Predictions of a model fitted to DFT for known or invented materials (not first-principles results)

We ran ML-DFT-r2SCAN on WPd72Si23 (P1) and found that its estimated energy gap is 0.00 eV.

We ran ML-DFT-r2SCAN on B12 Ca1 Sc1 (R-3m, no. 166) and found that its Drude plasma energy ħΩ_p is 3.25 eV.

When the GaN(0001)/NbNi3 interface is calculated with ML-r2SCAN with HSE06 band edges (remark: this method failed a lab check), the electron Schottky barrier is 1.04 eV.

When Co1 O9 P3 (P-1, no. 2) (T = 300 K) is calculated with ML-r2SCAN+U, the isotopically pure κph is 3.12 W/(m K).

We ran ML-DFT-r2SCAN on Ir1 Li1 Sn1 Zr1(111) surface (F-43m, no. 216) and found that its ionization potential (IP) is 3.34 eV.

When In2SnO4 (Fd-3m) is calculated with ML-DFT-r2SCAN (remark: without LO-TO splitting), the highest Γ-point phonon frequency is 592 cm⁻¹.

We ran an ML model of the study of a defect (r2SCAN+rVV10, against HSE06's band edges) on a hydrogen interstitial (H_{i}) in Al1 Sb1 Te3 (R3m, no. 160) (remark: further charges may be stable) and found that its ΔEf of the defect at midgap under optimal growth conditions for its formation is 1.20 eV.

When amorphous Ga0.59Ge0.09Si0.08Sb0.24 is calculated with ML-DFT-r2SCAN (remark: a learned potential made the glass), the low-frequency dielectric constant is 23.2.

When Al1 Ho3(20-21) surface (P6_3/mmc, no. 194) is calculated with ML-DFT-r2SCAN, the E_vac − EF is 3.34 eV.

When amorphous SiO2/HfO2 with an oxide layer of 75% Nb and 25% Po is calculated with ML-DFT-r2SCAN (remark: a learned potential made the glass; this method failed a lab check; the HfO2 is largely crystalline), the Vth change is -0.645 V.

When RaGaSbO (P63mc) is calculated with ML-DFT-r2SCAN, the ε_inf is 8.6.

When Co3O4(100) grown on Sr2Sn(001) is calculated with ML-r2SCAN+rVV10 (remark: this method failed a lab check), the ideal work of separation (W_sep) is 2.91 J m⁻².

When Al6 Ga1 P5 Sb2 (P2_1, no. 4) (temperature: 300) is calculated with ML-r2SCAN+rVV10, the direction-averaged phonon thermal conductivity of the isotopically pure crystal at room temperature from the Boltzmann transport equation with r2SCAN is 27.6 W/(m K).

We ran ML-r2SCAN+rVV10 on Na(100) grown on SrSi6N8(100) (remark: this method failed a lab check) and found that its ideal work of separation (W_sep) is 1.30 J m⁻².

When the (100) surface of AsS7 (P1) (from the bulk band edges) is calculated with ML-r2SCAN+rVV10, the ionization potential (IP) is 5.96 eV.

When Ge2Bi2Te5(0001) [P-3m1] covered by Al(111) is calculated with ML-r2SCAN+rVV10 with HSE06 band edges (remark: this method failed a lab check), the electron Schottky barrier is -0.33 eV.